Formula, Symmetry, Functional, Remark, Result
ScSb on AlN(000-1), -, ML-r2SCAN with HSE06 band edges, this method failed a lab check, n-type Schottky barrier 2.1 eV
NiTe2/monolayer GaS junction, -, ML-r2SCAN+rVV10, -, rigid work of separation 0.2 J/m2
"GaSb/In0.3125Al0.6875As0.3125P0.6875 heterostructure, (001) orientation, at the in-plane lattice constant of In0.25Ga0.75As", -, ML-HSE06 + SOC, this method failed a lab check, valence band offset ΔEv (positive if lower in In0.3125Al0.6875As0.3125P0.6875) 1.6 eV
VInBr3, P63/mmc, ML-r2SCAN+U+rVV10, -, hole effective mass 5 m₀